crystal	space group	system	method	result
Ge3TiNi2	Fd-3m, #227	neutral vacancy on the nickel sublattice, μ_Ni at the Ni-rich limit	ML-r2SCAN meta-GGA	unrelaxed formation energy 1.52 eV
AcY2LiO	P-3m1	-	ML-r2SCAN meta-GGA	interband ε2 (0.5 eV) 49
Ca2PdAg	R3m	-	ML-r2SCAN+rVV10	reflectance (550 nm) 61.4 %
SnGe2S2Se	Cmc21, #36	-	ML-r2SCAN+rVV10 shifted to the HSE06 gap	efficiency of an ideal solar cell 0.5 μm thick by direct absorption 16.0 %
Sc2FPt5	Pbam, #55	-	ML-r2SCAN meta-GGA	least unscreened plasma energy over polarisations 2.71 eV
KTaNbAgN4	Ama2, #40	-	ML-r2SCAN meta-GGA	universal anisotropy index 2.62
LiScP2S7	P21/c	-	ML-r2SCAN+rVV10	formation energy with spin-orbit coupling -0.98 eV/atom
Ca3Mg3Sc3Co4Rh2	Amm2, #38	-	ML-r2SCAN meta-GGA	interband ε2 (2 eV) 18.6
Ca-Ir-Ga compound CaIr2Ga2	I4/mmm, #139	-	ML-r2SCAN meta-GGA	daylight through a 10 nm film 23.9 %
zirconium titanium nitride (Zr2TiN4)	Pnma, #62	-	ML-r2SCAN shifted to the HSE06 gap	refractive index at long wavelengths 3.00
bismuth iron telluride (Bi3FeTe6)	P-3m1, #164	-	ML-r2SCAN+rVV10	net magnetic moment 0.000 μB/atom
Co3O4(OH)2	Pnma, #62	-	ML-r2SCAN+U	predicted band gap with spin-orbit coupling 0.85 eV
Al3H4N4	P-1, #2	-	ML-r2SCAN+rVV10	distance to the next conduction band 1.24 eV
Ni-Hf-Al compound Ni2HfAl	Fm-3m, #225	(110) facet	ML-r2SCAN meta-GGA	tensile surface stress averaged over directions 3.52 N/m
gadolinium copper oxide (Gd3CuO6)	R-3, #148	-	ML-r2SCAN+U and HSE06	ionic permittivity 10.7
La2Fe2Hg4Pd4Pt	Immm, #71	-	ML-r2SCAN meta-GGA	states at the Fermi level 0.506 per eV per atom